Sc6Rh2Al (Immm) by ML-r2SCAN → enthalpy of formation -0.59 eV atom⁻¹
junction between In0.375Al0.0625Ga0.5625As0.1875P0.0625Sb0.75 and GaSb (substrate: In0.25Al0.75As(001)) by ML-HSE06 + spin-orbit coupling (remark: this method failed a lab check) → conduction-band edge of GaSb above that of In0.375Al0.0625Ga0.5625As0.1875P0.0625Sb0.75 0.23 eV
ordered Hg0.5Zn0.5As2 (10-1) surface (C2) by ML-r2SCAN → γ_surf 0.42 J/m2
calcium titanium trioxide (210) surface (Pm-3m), from the bulk band edges by ML-HSE06 → ionization energy 6.66 eV
Cmc21 ZrGeTe4(010) on R-3m Ca2PI(10-11) by ML-r²SCAN+rVV10 with HSE06 band edges → valence-band edge of ZrGeTe4 above that of Ca2PI 0.27 eV
Sr2CdP2 (P3m1), P vacancy defect (VP) by ML-r²SCAN with HSE06 band edges (remark: further charges may be stable) → (0/1-) CTL above the VBM 1.36 eV
Mg(OH)Br (P3m1) by ML-r2SCAN (remark: without LO-TO splitting) → highest optical phonon frequency at Γ 3466 cm^-1
K2GeOS2 (C2/m) by ML-HSE06 → high-frequency dielectric constant 3.09